Rough figures, taken from calculations and perturbed at random.

If you need the electron barrier from the first layer into the second for In0.6875Al0.3125As0.25P0.75/InP on InP(110), approximate HSE06 + SOC gives -0.24 eV.
We consider a germanium–silicon defect pair (Ge(Al)–Si(Al)) in α-Al2O3 (#167), for which the approximate DFT-HSE06 metastable transition level below conduction band (0/-1) is about 0.87 eV.
The metastable transition level above valence band (+1/0) obtained with approximate DFT-HSE06 for a fluorine–vacancy defect pair (F(Te)–V(Cd)) in zinc-blende CdTe (#216) is about 0.43 eV.
In this work, the binding energy (positive if they attract) (Fermi level at mid-gap) for a gallium–zinc defect pair (Ga(Zn)–Zn(Ga)) in monoclinic ZnGaInO4 (#10, an ordered alloy) at the approximate DFT-HSE06 level is 0.80 eV.
We report the approximate r²SCAN+rVV10 with HSE06 band edges valence offset (film less substrate) for hexagonal MoSe2(0001) grown on cubic BN(110) as 3.03 eV.
The approximate DFT-HSE06 result for the transition level below conduction band (+2/0) of a sodium–phosphorus defect pair (Na(Cd)–P(Te)) in zinc-blende CdTe (#216) (remark: the host may rearrange around Na_Cd–P_Te(+2); the host may rearrange around Na_Cd–P_Te(0); a lower state of Na_Cd–P_Te(0) may be missing) is about 1.86 eV.
Approximate DFT-r2SCAN predicts the free energy of segregation to grain boundaries for cobalt in rhodium at 500 K to be -0.01 eV.
The short answer is that the approximate DFT-r2SCAN segregation energy (from the interior of InP) for Cu as an interstitial at the interface of In0.5Ga0.5As on InP(001) (1.43×10¹⁴ per cm²) is about -0.02 eV.
Modelling a tungsten–yttrium defect pair (W(Hf)–Y(Hf)) in monoclinic ZrHfO4 (#7, an ordered alloy) with approximate DFT-HSE06, one finds that the binding energy (positive if they attract) (between neutral defects) is 2.83 eV.
Note that the approximate r²SCAN+rVV10 with HSE06 band edges electron barrier for trigonal Ta2C(01-11) deposited on orthorhombic As2SO6(001) (remark: this method failed a lab check: a barrier's change between two metals on one substrate) is about 3.39 eV.
Method: approximate r²SCAN+rVV10 with HSE06 band edges; property: electron barrier; structure: the PtTe2–1L PtSe2 interface (remark: this method failed a lab check: a barrier's change between two contacts, against spectra); value: about 0.8 eV.
